formula  symmetry  system  method  remark  result
La3Sn7 deposited on AlGaN2 (0001)  -  -  ML-r2SCAN with HSE06 band edges  this method failed a lab check  Schottky barrier height for electrons 1.5 eV
amorphous 58.7La2O3·41.3ZrO2  -  -  ML-DFT-r2SCAN  a learned potential made the glass  static relative permittivity 26
LaRu2Ge2  I4/mmm  -  ML-DFT-r2SCAN  -  average linear thermal expansion coefficient at room temperature 8 ×10⁻⁶ K⁻¹
Nb2OF8  P2/c  -  ML-DFT-r2SCAN  -  B_0 19 GPa
MnSn2SbO8  Cmmm  -  ML-r2SCAN+U and PBEsol+U  -  low-frequency dielectric constant 13
amorphous Sb70Ga23Mg7 oxide  -  -  ML-r2SCAN+rVV10  a learned potential made the glass  mass density 5.7 g/cm^3
palladium containing dissolved phosphorus at 800 kelvin  -  -  ML-DFT-r2SCAN  -  free energy change per solute atom on segregation from the bulk to grain boundaries -1.3 eV
CaB2O4  Pccn  -  ML-HSE06, on the structure from r2SCAN  -  electronic contribution to the relative permittivity at the HSE06 level 2.7
Cu3SiO5  Cmc21  -  ML-DFT-r2SCAN  -  CBM effective mass 9 m0
NaCoPdO4  Pmmn  (001) surface  ML-RPBE  -  E_ads(N) from RPBE 2.9 eV
Cu (111) on a fluorite-type SrF2 (111) substrate  -  -  ML-r2SCAN+rVV10 with HSE06 band edges  -  Schottky barrier height for electrons 3.7 eV
Y2Cu(SO4)2(TiO3)2  P-1  neutral S vacancy, S-rich  ML-DFT-r2SCAN  -  formation energy E_f 8.6 eV
Sc4Ir2PdZn  R-3m  (10-17) face  ML-DFT-r2SCAN  -  WF 3.5 eV
VTeS4  C2/m  -  ML-r2SCAN+rVV10  -  formation enthalpy -0.4 eV/atom
Ti (10-10) covered by Rb2PbCl6 (110)  -  -  ML-r2SCAN+rVV10  this method failed a lab check  interfacial work of separation 3.5 J m⁻²
Na4RuN3  Cc  Zn at the Ru position  ML-r2SCAN with HSE06 band edges  further charges may be stable  acceptor ionization energy (0/-1) 1.1 eV